Machine-learning estimates for possibly hypothetical materials

We ran ML-hybrid DFT (HSE06) on cesium iodide (CsI) (#221) and found that its electronic dipole polarizability is 9.3 Å³ per formula unit. We ran ML-r2SCAN and r2SCAN+rVV10 on NaCd2GaTe2S2 (#1) and found that its electronic dipole polarizability is 33.0 Å³ per formula unit. When TaO(NO3) (#54) is calculated with ML-hybrid DFT (HSE06), the electronic dipole polarizability is 8.3 Å³ per formula unit. We ran ML-DFT (r2SCAN) on MgMn4Se2S3 (#14) and found that its electronic dipole polarizability is 28.5 Å³ per formula unit. We ran ML-DFT (r2SCAN) on NbV2PO10 (#10) and found that its electronic dipole polarizability is 23.4 Å³ per formula unit. We ran ML-DFT (r2SCAN) on BaGaAlO4 (P63) and found that its electronic dipole polarizability is 10.3 Å³ per formula unit. We ran ML-hybrid DFT (HSE06) on LiMnTeS3 (P2/c) and found that its electronic dipole polarizability is 22.0 Å³ per formula unit. When potassium iron manganese oxide (K11FeMn4O16) (#12) is calculated with ML-hybrid DFT (HSE06), the electronic dipole polarizability is 49.4 Å³ per formula unit. When cesium sodium lanthanum hydride (Cs2NaLaH6) (#225) is calculated with ML-hybrid DFT (HSE06), the electronic dipole polarizability is 20.6 Å³ per formula unit. When calcium silver zirconium sulfide (CaAg2ZrS4) (#121) is calculated with ML-hybrid DFT (HSE06), the electronic dipole polarizability is 28.2 Å³ per formula unit. We ran ML-DFT (r2SCAN) on SnB4O7 (#13) and found that its electronic dipole polarizability is 12.2 Å³ per formula unit. When LiAsTeO6 (#61) is calculated with ML-hybrid DFT (HSE06), the electronic dipole polarizability is 10.5 Å³ per formula unit. We ran ML-r2SCAN and r2SCAN+rVV10 on Sr2SiTe2S2 (#11) and found that its electronic dipole polarizability is 29.4 Å³ per formula unit. When KB12H13 (P63/m) is calculated with ML-hybrid DFT (HSE06), the electronic dipole polarizability is 26.0 Å³ per formula unit. When CoCr(PO4)2 (#87) is calculated with ML-r2SCAN+U and HSE06, the electronic dipole polarizability is 15.8 Å³ per formula unit. When BaSeO4 (P21/c) is calculated with ML-hybrid DFT (HSE06), the electronic dipole polarizability is 8.6 Å³ per formula unit. When bismuth scandium iridium oxide (BiSc17Ir6O36) (#1) is calculated with ML-hybrid DFT (HSE06), the electronic dipole polarizability is 48.7 Å³ per formula unit. When lithium silver aluminum telluride (LiAgAl2Te4) (#7) is calculated with ML-DFT (r2SCAN), the electronic dipole polarizability is 37.9 Å³ per formula unit. We ran ML-hybrid DFT (HSE06) on calcium tin telluride (Ca4SnTe5) (#164) and found that its electronic dipole polarizability is 58.3 Å³ per formula unit. When aluminum hafnium nitride (AlHf3N5) (#12) is calculated with ML-hybrid DFT (HSE06), the electronic dipole polarizability is 18.0 Å³ per formula unit. When lutetium tin oxide (Lu2Sn2O7) (#1) is calculated with ML-r2SCAN and HSE06, the electronic dipole polarizability is 16.5 Å³ per formula unit. We ran ML-hybrid DFT (HSE06) on LaInSb2O8 (#96) and found that its electronic dipole polarizability is 18.9 Å³ per formula unit. We ran ML-hybrid DFT (HSE06) on Sr2Y11Fe2Au5O29 (#1) and found that its electronic dipole polarizability is 71 Å³ per formula unit. We ran ML-DFT (r2SCAN) on BeCN2 (#166) and found that its electronic dipole polarizability is 4.15 Å³ per formula unit.